Rough figures, taken from calculations and perturbed at random

rhombohedral perovskite LaAlO3, La vacancy by approximate HSE06 -> transition level below conduction band (+1/0) 4.97 eV
monoclinic HfO2, nearest-neighbour configuration of Lu substituting for Hf and substitutional Al on the Hf site by approximate HSE06 (remark: the host may rearrange around Al_Hf–Lu_Hf(+1); a lower state of Al_Hf–Lu_Hf(+1) may be missing; the host may rearrange around Al_Hf–Lu_Hf(0)) -> CBM-referenced depth of ε(+1/0) 4.58 eV